# ML estimates for known or invented materials

| Formula | Space group | Case | Functional | Remark | Result |
|---|---|---|---|---|---|
| Ga2GeSe | I-42d, No. 122 | Si_Ga defect | ML-HSE | further charges may be stable | (0/+1) thermodynamic transition level above the valence band edge 1.20 eV |
| SrNi2SbAs | C2/m | - | ML-r²SCAN | - | plasma energy ħω_p 3.49 eV |
| TaPd2/Ga2AsP(001) interface | - | - | ML-r²SCAN with HSE06 band edges | this method failed a lab check | Schottky barrier to the conduction band 1.05 eV |
| BaPd2In2 | C2/m, No. 12 | - | ML-r²SCAN | - | plasma energy ħω_p 4.29 eV |
| Zn3TeSe2 | P-3m1, No. 164 | - | ML-r²SCAN+rVV10 | - | estimated bandgap energy 0.00 eV |
| Ta2B on AlN(10-10) | - | - | ML-r²SCAN with HSE06 band edges | this method failed a lab check | Schottky barrier to the conduction band 2.47 eV |
| Fe2NiGe2 (0 0 1) | Pmma, No. 51 | - | an ML model of the study of adsorption in HSE06 (starting from r²SCAN's structures) | - | HSE06 adsorption energy of CO -1.71 eV |
| strontium hafnate/La0.5Bi0.5ScO3 interface (substrate: BiGa0.75Lu0.25O3(001)) | - | - | an ML model of a dielectric-dependent hybrid with spin–orbit coupling | this method failed a lab check | barrier height for holes going from SrHfO3 to La0.5Bi0.5ScO3 -1.27 eV |
| face-centered cubic palladium | - | dilute limit of Ti doping | ML-r²SCAN | - | solution energy relative to the elemental solute -3.23 eV |
| CdCa4Te4Se | Imm2, No. 44 | Mg_Ca defect, in the growth regime where the defect forms most readily | ML-r²SCAN+rVV10 with HSE06 band edges | further charges may be stable | formation energy ΔEf with the Fermi level at the center of the bandgap 0.24 eV |
| MgTi2O2(PO4)2 | P21/c, No. 14 | Al_Mg defect | ML-HSE | further charges may be stable | (0/+1) thermodynamic transition level above the valence band edge 3.99 eV |
| ZnPt3 | P4/mmm, No. 123 | Pt vacancy hopping, path: the easiest | ML-r²SCAN on a learned potential's paths | - | migration energy ΔEm 1.54 eV |
| Ba3Hf2ZnCu4O10 (1 0 0) | Cmc21, No. 36 | - | ML-r²SCAN | - | surface energy σ 0.83 J/m^2 |
| amorphous Si68Al24Zr8 oxynitride with 44% N | - | - | ML-r²SCAN with HSE06's shift | a learned potential made the glass; this method failed a lab check | estimated Tauc bandgap Eg 4.03 eV |
| SrZn3Ti4O12 | Amm2, No. 38 | - | ML-r²SCAN | - | formation enthalpy -2.84 eV atom⁻¹ |
| SrMg2Y6Se12 | P-6, No. 174 | - | ML-r²SCAN | - | isotopically pure average lattice thermal conductivity at 300 K (r2SCAN, BTE) 1.01 W/(m·K) |
| Ni5RhZn4 | P4/mmm, No. 123 | - | ML-r²SCAN | - | estimated bandgap energy 0.00 eV |
| Pd3Cu4Au | P4/mmm, No. 123 | - | ML-r²SCAN | - | plasma energy ħω_p 5.91 eV |
| P4/nmm ThOS(001) on Cmcm Sr2Ta2O7(010) | - | - | ML-r²SCAN+rVV10 | this method failed a lab check | work of separation (WoS) 0.59 J/m^2 |
| La4Fe2Cu3SiPd18 | I4/m | - | ML-r²SCAN | - | plasma energy ħω_p 2.58 eV |
| Al(Y) alloy at 900 K | - | - | ML-r²SCAN | - | ΔG_seg (bulk → GB) -0.90 eV |
| Sc8GaAl7O24 | P-1 | (02-3) surface | ML-r²SCAN | - | surface energy σ 1.58 J/m^2 |
| K2NbO3F | I4mm, No. 107 | - | ML-r²SCAN | - | G-modulus 34.1 GPa |
| ordered SrGa1.5Al0.5 | P3m1, No. 156 | V_Ga^0 defect, Ga-rich growth conditions | ML-r²SCAN | - | defect formation energy 1.70 eV |